Machine-learned estimates follow: all values approximate what the named method would give, and none is a calculation or measurement. Some random noise has been added.

Q: What is the ML-estimated r2SCAN+rVV10 work of separation after relaxation for an overlayer of Rh(111) on VN(001) with 1.2e15 P atoms per square centimetre at the buried interface (remark: this method has passed no lab check, and failed one on pairs that react)? A: 0.63 J m⁻².
With ML-estimated r2SCAN meta-GGA, the interfacial work of separation (both surfaces relaxed, impurity retained by the one that binds it more strongly) for the Ag(001)/SnO2(110) stack with O at 4.7 atoms per nm² between the layers (remark: not checked against measurements) is 1.0 J m⁻².
Note on an overlayer of Pd(111) on Ti-terminated TiB2(0001) with N at an areal density of 5.4 nm^-2 at the buried interface (remark: this method has passed no lab check, and failed one on pairs that react): relaxed film-substrate work of separation with ML-estimated r2SCAN+rVV10 is about 3.3 J m⁻².
The ML-estimated r2SCAN+rVV10 work of separation (relaxed, with the impurity staying on whichever surface gives the lower energy) for an overlayer of Re(0001) on MgWO4(-111) with 9.0e14 Si atoms per square centimetre at the buried interface (remark: this method failed a lab check: a work of adhesion's change between two substrates) is 1.4 J m⁻².
According to ML-estimated r2SCAN+rVV10, the relaxed adhesion energy (work per area to split the interface, minimized over which surface keeps the impurity) for Sn(100) on ZrN(001) with H impurities at 8.6e14 cm⁻² trapped beneath the film (remark: this method has passed no lab check, and failed one on pairs that react) equals about 0.94 J m⁻².
Here the relaxed work of separation for the Al(001)/LaScO3(100) interface with O at a dose of 9.8e14 cm^-2 (remark: not checked against measurements) is given by ML-estimated r2SCAN meta-GGA as 1.51 J m⁻².
According to ML-estimated r2SCAN meta-GGA, the work of separation (relaxed separated slabs minus the joined interface, per unit area, with the impurity on its preferred side) for the In(101)-on-YF3(111) interface carrying B impurities at 8.4e14 cm⁻² (remark: not checked against measurements) equals 0.5 J m⁻².
